A fitted model's guesses:

Q: What does ML-r²SCAN give for Sc4CoTe2Pd11 (P6_3/mmc, no. 194)?
A: The resistivity times mean free path is 31 ×10⁻¹⁶ Ω m².

Task: estimate the ML-r²SCAN+rVV10 result for ScYS3 (C2, no. 5).
Answer: minimum lattice thermal conductivity 0.9 W/(m K)

Task: estimate the ML-r²SCAN result for K2Fe2Sn4Se9 (P2/m).
Answer: mean longitudinal polar phonon 18 meV

Task: estimate the ML-r²SCAN result for Rh3Ho (Pm-3m, no. 221).
Answer: elastic constant (C11) 252 GPa